* Hg₂Ag₁₀Cd₃Te₅Se₂₀ (space group #33): ML-r2SCAN meta-GGA ε_elec from r2SCAN 10.3
* GaAl₁₂Ge₂BO₂₅ (space group #2): ML-r2SCAN meta-GGA ε_inf 3.06
* Hg₂Zn₄Se₇ (space group #12): ML-r2SCAN meta-GGA ε_elec from r2SCAN 8.2
* TaCoCa₂O₆ (space group #11): ML-HSE06 hybrid DFT ε_inf 5.01
* PdRb₂Br₄ (space group #123): ML-r2SCAN meta-GGA ε_inf 2.92
* Nb₃TeIBr₃Cl₃ (space group #164): ML-r2SCAN meta-GGA ε_elec from r2SCAN 6.36
* K2TlNiF6 (space group R-3): ML-HSE06 hybrid DFT ε_inf 2.61
* Nd₄Ge₃S₃N₆ (space group #119): ML-HSE06 hybrid DFT ε_inf 6.12
* Na₂Si₂O₅ (space group #55): ML-r2SCAN meta-GGA ε_elec from r2SCAN 2.31
* Sn₂TiBa₂O₈ (space group #100): ML-HSE06 hybrid DFT ε_inf 3.66
* NiMg₂O₃ (space group #59): ML-HSE06 hybrid DFT ε_inf 3.58
* ZnSmCsTe₃ (space group #63): ML-r2SCAN meta-GGA ε_inf 6.08
* CaLaO₄B (space group #62): ML-HSE06 hybrid DFT ε_inf 3.11
* perovskite InSmO₃: ML-HSE06 hybrid DFT ε_inf 4.15
* PtMgTeO₆ (space group #163): ML-r2SCAN meta-GGA ε_inf 4.57
* Ga32O47Te (space group C2): ML-r2SCAN meta-GGA ε_elec from r2SCAN 4.04
* AlGaSe3 (space group P61): ML-r2SCAN meta-GGA ε_elec from r2SCAN 6.07
* K2CaPa2Se7 (space group I4/mmm): ML-HSE06 hybrid DFT ε_inf 5.97
* CS₁₄ (space group #166): ML-r2SCAN meta-GGA ε_inf 4.08
* Ba2ZnO2Br2 (space group C2/m): ML-HSEsol ε_inf 3.43
* CdCu₂O₃ (space group #15): ML-HSE06, on the structure from r2SCAN+U+rVV10 ε_inf 5.33
* Nb₅CuSr₂O₁₀ (space group #28): ML-HSEsol ε_inf 7.42
* CdTl₂GeS₄ (space group #12): ML-r2SCAN meta-GGA ε_inf 6.97
* Zn₂CuBS₄ (space group #121): ML-r2SCAN meta-GGA ε_elec from r2SCAN 6.43